# Estimates from a network trained on simulations for materials that may not exist

Calculations on the In0.0625Al0.9375As0.25P0.75–GaAsP (P fraction 0.3125) heterointerface, pseudomorphic on GaAs(001) with ML-HSE06 with spin–orbit coupling (remark: this method failed a lab check) yield a conduction band offset of the second layer with respect to the first layer of 0.34 eV.
Calculations on Al0.0625Ga0.9375As/Hg0.25Zn0.625Mg0.125S0.5Se0.5 on Ge(001) with ML-HSE06 with spin–orbit coupling (remark: this method failed a lab check) yield a conduction band offset of the second layer with respect to the first layer of -0.37 eV.
Calculations on the AlGaAs (Al fraction 0.125)–In0.125Al0.875As0.625Sb0.375 heterointerface, pseudomorphic on GaSb(001) with ML-HSE06 with spin–orbit coupling (remark: this method failed a lab check) yield a conduction band offset of the second layer with respect to the first layer of 0.79 eV.
With ML-HSE06 with spin–orbit coupling, we obtain for the BeO–AlGaN (Al fraction 0.0625) heterointerface, pseudomorphic on GaN(0001) (remark: this method failed a lab check) a conduction band offset of the second layer with respect to the first layer of -1.02 eV.
Calculations on the InGaAs (In fraction 0.8125)–InGaAs (In fraction 0.25) heterointerface, pseudomorphic on GaSb(001) with ML-HSE06 with spin–orbit coupling (remark: this method failed a lab check) yield a conduction band offset of the second layer with respect to the first layer of 0.10 eV.
With ML-HSE06 with spin–orbit coupling, we obtain for the In0.75Ga0.25As0.625Sb0.375–HgMgTe (Hg fraction 0.5) heterointerface, pseudomorphic on Zn0.5Cd0.5Te(001) (remark: this method failed a lab check) a conduction band offset of the second layer with respect to the first layer of 0.75 eV.
With ML-HSE06 with spin–orbit coupling, we obtain for the GaAsP (P fraction 0.0625)–HgZnSe (Hg fraction 0.0625) heterointerface, pseudomorphic on GaAs0.875P0.125(001) (remark: this method failed a lab check) a conduction band offset of the second layer with respect to the first layer of -0.08 eV.
Calculations on the InGaAs (In fraction 0.875)–InAs0.125P0.5625Sb0.3125 heterointerface, pseudomorphic on GaSb(001) with ML-HSE06 with spin–orbit coupling (remark: this method failed a lab check) yield a conduction band offset of the second layer with respect to the first layer of 0.36 eV.
With ML-HSE06 with spin–orbit coupling, we obtain for the ZnCdSe (Zn fraction 0.4375)–In0.3125Al0.6875As0.8125P0.1875 heterointerface, pseudomorphic on GaAs(110) (remark: this method failed a lab check) a conduction band offset of the second layer with respect to the first layer of 0.54 eV.
Calculations on the Ge–AlAsP (P fraction 0.8125) heterointerface, pseudomorphic on GaAs(001) with ML-HSE06 with spin–orbit coupling (remark: this method failed a lab check) yield a conduction band offset of the second layer with respect to the first layer of -0.37 eV.
With ML-HSE06 with spin–orbit coupling, we obtain for the AlGaN (Al fraction 0.5)–In0.125Al0.375Ga0.5N heterointerface, pseudomorphic on GaN(0001) (remark: this method failed a lab check) a conduction band offset of the second layer with respect to the first layer of -0.54 eV.
With ML-HSE06 with spin–orbit coupling, we obtain for the InGaAs (In fraction 0.375)–InAsP (P fraction 0.1875) heterointerface, pseudomorphic on Al0.6875Ga0.3125As(001) (remark: this method failed a lab check) a conduction band offset of the second layer with respect to the first layer of -0.18 eV.
With ML-HSE06 with spin–orbit coupling, we obtain for the SiGe (Ge fraction 0.59375)–SiGe (Ge fraction 0.6875) heterointerface, pseudomorphic on Ge0.9Sn0.1(001) (remark: this method failed a lab check) a conduction band offset of the second layer with respect to the first layer of 0.08 eV.
With ML-HSE06 with spin–orbit coupling, we obtain for the Al0.875Ga0.125P0.6875Sb0.3125–In0.1875Al0.8125As0.4375P0.5625 heterointerface, pseudomorphic on GaAs(001) (remark: this method failed a lab check) a conduction band offset of the second layer with respect to the first layer of 0.00 eV.
Calculations on the InAsP (P fraction 0.6875)–In0.1875Al0.8125As0.125Sb0.875 heterointerface, pseudomorphic on In0.75Al0.25As(001) with ML-HSE06 with spin–orbit coupling (remark: this method failed a lab check) yield a conduction band offset of the second layer with respect to the first layer of 0.90 eV.
Calculations on the Ge–AlGaAs (Al fraction 0.6875) heterointerface, pseudomorphic on GaAs(001) with ML-HSE06 with spin–orbit coupling (remark: this method failed a lab check) yield a conduction band offset of the second layer with respect to the first layer of 0.17 eV.
With ML-HSE06 with spin–orbit coupling, we obtain for In0.375Al0.625As/In0.8125Ga0.1875As0.8125Sb0.1875 on InP(001) (remark: this method failed a lab check) a conduction band offset of the second layer with respect to the first layer of -0.78 eV.
With ML-HSE06 with spin–orbit coupling, we obtain for Zn0.4375Mg0.5625Te/ZnS0.1875Te0.8125 on CdTe(110) (remark: this method failed a lab check) a conduction band offset of the second layer with respect to the first layer of -0.71 eV.
Calculations on the InAlP (In fraction 0.375)–InAlAs (In fraction 0.625) heterointerface, pseudomorphic on InP(001) with ML-HSE06 with spin–orbit coupling (remark: this method failed a lab check) yield a conduction band offset of the second layer with respect to the first layer of -0.18 eV.
With ML-HSE06 with spin–orbit coupling, we obtain for the In0.375Al0.625P0.9375Sb0.0625–InGaAs (In fraction 0.375) heterointerface, pseudomorphic on InAs0.9375Sb0.0625(001) (remark: this method failed a lab check) a conduction band offset of the second layer with respect to the first layer of -0.64 eV.
Calculations on the In0.5Ga0.5As0.875P0.125–AlGaAs (Al fraction 0.9375) heterointerface, pseudomorphic on GaAs(001) with ML-HSE06 with spin–orbit coupling (remark: this method failed a lab check) yield a conduction band offset of the second layer with respect to the first layer of 0.44 eV.
Calculations on the In0.25Al0.25Ga0.5P–InGaP (In fraction 0.8125) heterointerface, pseudomorphic on GaP(001) with ML-HSE06 with spin–orbit coupling (remark: this method failed a lab check) yield a conduction band offset of the second layer with respect to the first layer of -0.20 eV.
With ML-HSE06 with spin–orbit coupling, we obtain for the In0.25Ga0.75As0.3125Sb0.6875–GaSb heterointerface, pseudomorphic on GaSb(110) (remark: this method failed a lab check) a conduction band offset of the second layer with respect to the first layer of 0.45 eV.
With ML-HSE06 with spin–orbit coupling, we obtain for the Al0.1875Ga0.8125As0.875P0.125–InGaAs (In fraction 0.4375) heterointerface, pseudomorphic on InP(001) (remark: this method failed a lab check) a conduction band offset of the second layer with respect to the first layer of -0.41 eV.
Calculations on the GaAsP (P fraction 0.1875)–AlGaAs (Al fraction 0.75) heterointerface, pseudomorphic on GaP0.9375Sb0.0625(110) with ML-HSE06 with spin–orbit coupling (remark: this method failed a lab check) yield a conduction band offset of the second layer with respect to the first layer of -0.35 eV.
With ML-HSE06 with spin–orbit coupling, we obtain for the AlGaSb (Al fraction 0.25)–MgSeTe (Te fraction 0.25) heterointerface, pseudomorphic on GaSb(001) (remark: this method failed a lab check) a conduction band offset of the second layer with respect to the first layer of 0.12 eV.
Calculations on the MgSTe (Te fraction 0.0625)–InAsP (P fraction 0.375) heterointerface, pseudomorphic on GaAs(001) with ML-HSE06 with spin–orbit coupling (remark: this method failed a lab check) yield a conduction band offset of the second layer with respect to the first layer of -1.02 eV.
Calculations on the In0.5Al0.1875Ga0.3125As–HgZnSe (Hg fraction 0.125) heterointerface, pseudomorphic on GaAs(001) with ML-HSE06 with spin–orbit coupling (remark: this method failed a lab check) yield a conduction band offset of the second layer with respect to the first layer of 0.06 eV.
With ML-HSE06 with spin–orbit coupling, we obtain for the AlGaAs (Al fraction 0.9375)–In0.4375Al0.125Ga0.4375As heterointerface, pseudomorphic on InP(001) (remark: this method failed a lab check) a conduction band offset of the second layer with respect to the first layer of -0.47 eV.
Calculations on the AlN–InAlN (In fraction 0.1875) heterointerface, pseudomorphic on GaN(10−10) with ML-HSE06 with spin–orbit coupling (remark: this method failed a lab check) yield a conduction band offset of the second layer with respect to the first layer of -0.97 eV.
With ML-HSE06 with spin–orbit coupling, we obtain for the MgSTe (Te fraction 0.4375)–ZnTe heterointerface, pseudomorphic on Ge(110) (remark: this method failed a lab check) a conduction band offset of the second layer with respect to the first layer of 0.25 eV.
Calculations on the Si0.59375Ge0.28125Sn0.125–SiGe (Ge fraction 0.125) heterointerface, pseudomorphic on Si(110) with ML-HSE06 with spin–orbit coupling (remark: this method failed a lab check) yield a conduction band offset of the second layer with respect to the first layer of 0.22 eV.